Values estimated by a neural network for known or invented materials:

- orthorhombic LaPd2 in Cmcm: ML-r2SCAN predicted band gap 0.00 eV